Task: estimate the ML-evGW0 result for PrLu2Ge3Te3Se6 (P21/c, #14) (remark: 4f levels left out).
Answer: estimated E$_{g}$ 1.8 eV

Task: estimate the ML-HSE result for ScKr2F7 (P4mm).
Answer: estimated E$_{g}$ 4.5 eV

Q: What does ML-HSE give for SnRaAsSe$_{3}$ (No. 11)?
A: The estimated E$_{g}$ is 0.7 eV.

Task: estimate the ML-HSE result for AgNi$_{4}$Ta$_{4}$Li$_{3}$Se$_{4}$O$_{12}$ (No. 12).
Answer: estimated E$_{g}$ 1.8 eV

Task: estimate the ML-HSE06+D3 result for Ti(BH$_{2}$N$_{2}$)(BH$_{4}$N$_{2}$)(BH$_{5}$PO$_{3}$N$_{2}$)$_{2}$(PO$_{3}$)(OH)$_{2}$·H$_{2}$O (No. 1).
Answer: estimated E$_{g}$ 3.6 eV

Q: What does ML-HSE give for RaMgO$_{4}$ (No. 14)?
A: The estimated E$_{g}$ is 4.8 eV.

Task: estimate the ML-GW (G₀W₀@r2SCAN) result for Ba11Be2Ag3H5Br3F15 (R3m).
Answer: estimated E$_{g}$ 3.0 eV

Q: What does ML-HSE give for Ru$_{2}$GaBa$_{3}$O$_{9}$ (No. 186)?
A: The estimated E$_{g}$ is 1.4 eV.

Task: estimate the ML-HSE result for CrAg$_{3}$F$_{6}$ (No. 148).
Answer: estimated E$_{g}$ 3.2 eV

Task: estimate the ML-HSE result for YLa$_{5}$S$_{6}$ (No. 12).
Answer: estimated E$_{g}$ 0.0 eV

Task: estimate the ML-DD-RSH-CAM with spin-orbit coupling result for Si$_{8}$SnGe$_{7}$Te$_{2}$Se$_{16}$S$_{14}$ (No. 2).
Answer: estimated E$_{g}$ 2.7 eV

Task: estimate the ML-HSE result for Mg$_{3}$Zn$_{2}$Si$_{5}$Ag$_{10}$S$_{20}$ (No. 121).
Answer: estimated E$_{g}$ 2.5 eV

Q: What does ML-HSE give for IrK$_{2}$Br$_{2}$F$_{4}$ (No. 12)?
A: The estimated E$_{g}$ is 1.7 eV.

Q: What does ML-HSE give for Cd$_{4}$Na$_{3}$SbS$_{8}$ (No. 215)?
A: The estimated E$_{g}$ is 1.6 eV.

Q: What does ML-HSE give for Ba$_{2}$Sc$_{2}$B$_{4}$O$_{11}$ (No. 2)?
A: The estimated E$_{g}$ is 5.9 eV.

Task: estimate the ML-GW (G₀W₀@HSE06) result for HgSO4·3H2O (Cc).
Answer: estimated E$_{g}$ 6.0 eV